Rough figures, taken from calculations and perturbed at random.

Entry for Cd substituting for Al or Ga at the Al0.25Ga0.75N/GaN(0001) interface (2.85×10¹⁴ per cm²): approximate DFT (r2SCAN) E(Ga site, bulk GaN) − E(main interface site) = 0.0 eV.
Here the segregation energy relative to the bulk for Si0.5Ge0.5 contacted by amorphous Ti0.50(Si,Ge)0.50 (wide sample 7) with S in place of Ge at site 6 of plane 3 (neighboring atoms: 1 Ge, 3 Si) is given by approximate r2SCAN (VASP, relaxed) as about -1.28 eV.
Note on the interface between AlRu and ZrO2 (remark: a learned potential made the glass; doubtful): φBp with approximate r2SCAN with HSE06 band edges is 3.51 eV.
Evaluating the lowest site segregation energy ΔE_seg for molybdenum in iridium at 600 K with approximate DFT (r2SCAN) gives about -0.13 eV.
The approximate hybrid DFT (HSE06) prediction for the (5+/3+) CTL above the VBM of C on O's site next to F on O's site in HfZrO4 (Pc, an ordered alloy) (remark: the host may rearrange around C_O–F_O(+5)) is 2.5 eV.
For a system consisting of substitutional Ga on Si site 1 of plane 2, with 4 Si nearest neighbors, in sample 1 of an amorphous Ti0.33Si0.67 contact to Si, the approximate r2SCAN (VASP, relaxed) electron barrier height shift is about 0.14 eV.
System: the (20-21) ruthenium grain boundary containing a substitutional oxygen impurity at its compact site; functional: approximate DFT (r2SCAN); per-defect segregation energy: about -1.17 eV.
The predicted impurity segregation energy (interface minus bulk In0.5Ga0.5P) for Se substituting for As or P at the In0.5Ga0.5P/GaAs(001) interface (1.56×10¹⁴ per cm²), using approximate DFT (r2SCAN), is 0.00 eV.
Here the (+/0) CTL above the VBM for Ca_Al in AlN (aluminum nitride) is given by approximate PBE0 as 0.15 eV.
Going by approximate DFT (r2SCAN), the migration barrier height along [0 0 1] for Ti interstitial migration in rutile SnO2 (q=+3, unpaired electrons: 1) (remark: At the lowest form or the saddle a carrier is only weakly bound, and spreads over much of the supercell) should be about 0.64 eV.
